Machine-learning estimates, not calculations

Q: What does ML-r²SCAN+rVV10 give for Fm-3m Ni(100) on Im-3m Li(100)?
A: The work of separation is 2.62 J/m².

Task: estimate the ML-r²SCAN+rVV10 result for L10 MnPt(110) covered by fcc Pd(110).
Answer: work of separation 3.98 J/m²

Q: What does ML-r²SCAN+rVV10 give for In(101) on MgCO3(10−14) (calcite structure) (remark: this method failed a lab check: a work of adhesion's change between two substrates)?
A: The work of separation is 0.33 J/m².

Q: What does ML-r²SCAN+rVV10 give for Cr(110) on WB(110) (α-MoB structure) (remark: this method has passed no lab check, and failed one on pairs that react)?
A: The work of separation is 3.92 J/m².

Task: estimate the ML-r²SCAN+rVV10 result for bcc Li(110) covered by tetragonal Mo3B2(110).
Answer: work of separation 2.83 J/m²

Q: What does ML-r²SCAN+rVV10 give for bcc V(110) covered by rhombohedral Ti2O3(0001)?
A: The work of separation is 2.79 J/m².

Q: What does ML-r²SCAN+rVV10 give for I4/m Nb4N5(100) on Pmmn TaNi3(010)?
A: The work of separation is 3.26 J/m².

Q: What does ML-r²SCAN+rVV10 give for monoclinic MnPS3(001) covered by hexagonal Pt2Si3(0001) (remark: this method failed a lab check: work of separation)?
A: The work of separation is 0.67 J/m².

Q: What does ML-r²SCAN+rVV10 give for tetragonal FePt(100) covered by cubic ScSe(100)?
A: The work of separation is 2.35 J/m².

Q: What does ML-r²SCAN+rVV10 give for Fd-3m YPt2(100) on P-421c Pd4S(001)?
A: The work of separation is 3.97 J/m².

Q: What does ML-r²SCAN+rVV10 give for orthorhombic YGe3(010) covered by C15 HfMo2(110)?
A: The work of separation is 4.35 J/m².

Task: estimate the ML-r²SCAN+rVV10 result for Im-3m V(111) on P-3m1 Sc2C(0001).
Answer: work of separation 2.8 J/m²

Task: estimate the ML-r²SCAN+rVV10 result for rock-salt KH(110) covered by monoclinic Pt3Si(10-1) (remark: this method failed a lab check: work of separation).
Answer: work of separation 1.66 J/m²

Q: What does ML-r²SCAN+rVV10 give for Pnnm NiSb2(010) on P-62m Pt2Ge(10-10)?
A: The work of separation is 1.92 J/m².

Task: estimate the ML-r²SCAN+rVV10 result for R-3m PtCoO2(0001) on Pm-3m YB6(111).
Answer: work of separation 5.17 J/m²

Task: estimate the ML-r²SCAN+rVV10 result for Na(110) on SiO2(100) (rutile structure) (remark: this method failed a lab check: a work of adhesion's change between two substrates).
Answer: work of separation 0.73 J/m²

Task: estimate the ML-r²SCAN+rVV10 result for MoSi2(101) (molybdenum disilicide type) covered by Re(0001) (remark: this method has passed no lab check, and failed one on pairs that react).
Answer: work of separation 4.57 J/m²

Task: estimate the ML-r²SCAN+rVV10 result for orthorhombic Sc2Se3(001) covered by cubic BaF2(110).
Answer: work of separation 0.96 J/m²

Q: What does ML-r²SCAN+rVV10 give for tetragonal Sr2ZnN2(001) covered by rhombohedral RbLaO2(0001)?
A: The work of separation is 0.21 J/m².

Task: estimate the ML-r²SCAN+rVV10 result for tetragonal CuInS2(101) covered by cubic Co2MnSi(111) (remark: this method failed a lab check: work of separation).
Answer: work of separation 2.35 J/m²

Task: estimate the ML-r²SCAN+rVV10 result for C15 PrMg2(111) covered by B27-TiB(001).
Answer: work of separation 3.13 J/m²

Task: estimate the ML-r²SCAN+rVV10 result for cubic GeTe(110) covered by cubic ZrO2(110).
Answer: work of separation 0.83 J/m²

Task: estimate the ML-r²SCAN+rVV10 result for orthorhombic InSbS3(001) covered by fcc Au(100) (remark: this method failed a lab check: work of separation).
Answer: work of separation 0.66 J/m²

Task: estimate the ML-r²SCAN+rVV10 result for spinel Mg2GeO4(111) covered by MAX-phase Zr2InN(0001) (remark: this method failed a lab check: work of separation).
Answer: work of separation 4.14 J/m²

Task: estimate the ML-r²SCAN+rVV10 result for Cmcm NbB(010) on P63mc CdSe(11-20) (remark: this method failed a lab check: work of separation).
Answer: work of separation 2.14 J/m²

Q: What does ML-r²SCAN+rVV10 give for P4/mmm Ba2Nb5O9(001) on F-43m CdTe(100) (remark: this method failed a lab check: work of separation)?
A: The work of separation is 0.93 J/m².

Q: What does ML-r²SCAN+rVV10 give for YB2(10−11) (aluminium diboride type) covered by Mg(0001) (remark: this method has passed no lab check, and failed one on pairs that react)?
A: The work of separation is 1.64 J/m².

Task: estimate the ML-r²SCAN+rVV10 result for tetragonal Ta2B(101) covered by tetragonal CoPt(001).
Answer: work of separation 4.67 J/m²

Task: estimate the ML-r²SCAN+rVV10 result for trigonal CaMg2Bi2(0001) covered by rhombohedral RbYS2(0001).
Answer: work of separation 0.2 J/m²

Q: What does ML-r²SCAN+rVV10 give for P63/mmc La(0001) on C2/c GdNbO4(22-1) (remark: this method failed a lab check: work of separation)?
A: The work of separation is 2.03 J/m².

Task: estimate the ML-r²SCAN+rVV10 result for SiO2(001) [I-42d] covered by tetragonal NbAs(001) (remark: this method failed a lab check: work of separation).
Answer: work of separation 3.12 J/m²

Q: What does ML-r²SCAN+rVV10 give for cubic BeS(110) covered by orthorhombic Ti9Se2(010) (remark: this method failed a lab check: work of separation)?
A: The work of separation is 0.98 J/m².